Q: What does ML-r2SCAN give for YGeIn [C2/m]?
A: The unscreened plasma energy (minimum over polarisation directions) is 2.57 eV.